Q: What does ML-r²SCAN give for Ir<sub>10</sub>H<sub>14</sub>Br<sub>2</sub>Ru (P-1)?
A: The r2SCAN band gap before spin-orbit correction is 0.60 eV.